Every entry in this file is a machine-learned estimate of what the listed functional would return, not a calculated or measured result. Some random noise has been added.

Within the estimated HSE06 hybrid DFT approximation, the binding energy of the complex (neutral pair from neutral constituents, energy released on pairing) for Ag_Ge–Ta_i in zinc-blende SiGe (ordered arrangement of the alloy atoms) takes the value 1.7 eV.
The table lists the estimated HSE06 hybrid DFT complex binding energy for neutral defects (positive = bound) for La on Si's site next to S on Si's site in diamond cubic Si (Fd-3m) as about 2.97 eV.
The table lists the estimated HSE06 hybrid DFT complex binding energy for neutral defects (positive means attraction) for the (Pd_i–Ru_i) defect complex in zinc-blende Si0.5Ge0.5 (F-43m, #216, ordered alloy phase) as 0.9 eV.
For the Be2V cluster in α-Ge with an interstitial oxygen atom attached, the sequential binding energy (energy with which the preformed neutral cluster holds one further neutral interstitial) at the estimated HSE06 hybrid DFT level of theory is 2.7 eV.
In the case of interstitial hafnium held at the Sn3V cluster in germanium (remark: all defects neutral), the incremental interstitial binding energy from estimated HSE06 hybrid DFT is 2.2 eV.
Modelling diamond-cubic germanium containing the Pt_i defect attached to a vacancy decorated with two P on adjacent substitutional sites with estimated HSE06 hybrid DFT, one finds that the interstitial trapping energy (energy before capture minus energy after, neutral charge states throughout) is 4.2 eV.
What does estimated HSE06 hybrid DFT give for the attachment energy (one extra neutral interstitial joining a neutral cluster, positive if bound) of a vacancy decorated with two Mg on adjacent substitutional sites in diamond cubic silicon with an interstitial hydrogen atom attached? 2.20 eV.
Note on interstitial Al next to interstitial Mn in diamond cubic Si (Fd-3m): binding energy (positive if they attract) (between neutral defects) with estimated HSE06 hybrid DFT is 1.0 eV.
This section concerns a vacancy with two P and one C on neighbouring lattice sites in diamond cubic Si (Fd-3m) (remark: all defects neutral), whose total vacancy-dopant binding energy in estimated HSE06 hybrid DFT is 3.9 eV.
Q: What is the estimated HSE06 hybrid DFT binding energy (positive if they attract) (between neutral defects) for the ruthenium-titanium pair (Ru_Si–Ti_Si) in diamond cubic elemental silicon? A: 1.4 eV.
Question: For a pair made of As on a lattice site and In on a lattice site in Ge (germanium), what is the pairing energy (neutral defects, positive means attraction) in estimated HSE06 hybrid DFT? Answer: 1.3 eV.
Property: binding energy (> 0 is attractive) for neutral pair from neutral constituents; system: the S-Pd pair (S_i–Pd_i) in silicon-I; estimated HSE06 hybrid DFT value: about 0.7 eV.
